Learned estimates of DFT results for possibly hypothetical materials:

ML-r2SCAN+rVV10 run on CaSc4As5 [Immm] finished: wavelength of the dip in reflectivity = 513 nm
ML-r2SCAN run on Ir2Mg4GeSi [#187] finished: maximum Drude plasma frequency = 6.04 eV